CoAl(110) on a ZnTiO3(0001) (ilmenite type) substrate by ML-r2SCAN+rVV10 with HSE06 band edges → Schottky barrier to the conduction band 1.64 eV